Machine-learning estimates, not calculations

film of tetragonal VNi$_3$ (101) on β-TeO$_3$ (0001) by estimated r²SCAN+rVV10 (remark: this method failed a lab check: work of separation) → work of separation per unit area 6.23 J/m2
film of hexagonal GaN (10$\bar{1}$0) on monoclinic ZnSiO$_3$ (100) by estimated r²SCAN+rVV10 → work of separation per unit area 2.19 J/m2
film of C15 NdPt$_2$ (110) on orthorhombic Bi$_2$SiO$_5$ (100) by estimated r²SCAN+rVV10 (remark: this method failed a lab check: work of separation) → work of separation per unit area 2.45 J/m2
Sc (0001)/Ti-ended Ti$_2$AlC (0001) stack by estimated r²SCAN+rVV10 (remark: this method has passed no lab check, and failed one on pairs that react) → interface separation energy 3.27 J/m2
film of fcc Pt (100) on C15 YRh$_2$ (111) by estimated r²SCAN+rVV10 → work of separation per unit area 4.85 J/m2
P4/nmm Ta2Se(001) on R-3m Y2C(0001) by estimated r²SCAN+rVV10 → work of separation per unit area 1.81 J/m2
film of hexagonal Hf$_5$Al$_3$N (10$\bar{1}$1) on cubic RuAl (110) by estimated r²SCAN+rVV10 → work of separation per unit area 3.79 J/m2
film of monoclinic TaSb$_2$ (20$\bar{1}$) on C49 ZrSi$_2$ (010) by estimated r²SCAN+rVV10 → work of separation per unit area 2.43 J/m2
film of tetragonal ZnF$_2$ (100) on layered LiNbO$_2$ (0001) by estimated r²SCAN+rVV10 → work of separation per unit area 0.77 J/m2
film of tetragonal KInTe$_2$ (211) on cubic KCl (100) by estimated r²SCAN+rVV10 → work of separation per unit area 0.23 J/m2
Im-3m Nb(100) on F-43m BP(110) by estimated r²SCAN+rVV10 (remark: this method failed a lab check: work of separation) → work of separation per unit area 3.3 J/m2
film of hexagonal Tm (10$\bar{1}$1) on trigonal CaZn$_2$As$_2$ (0001) by estimated r²SCAN+rVV10 (remark: this method failed a lab check: work of separation) → work of separation per unit area 2.24 J/m2